Machine-learning estimates, not calculations

{"compound": "alpha-quartz SiO2", "space_group": "P3221", "system": "Te on O's site next to Zn on Si's site", "method": "ML-predicted HSE06", "remark": "shallow levels aren't counted", "(+1/+2) charge transition level above the VBM [eV]": 1.62}
{"compound": "4H-SiC", "system": "Mg-Ti pair (MgC–TiSi)", "method": "estimated HSE06", "association energy for neutral defects (energy cost of separating the pair) [eV]": 1.16}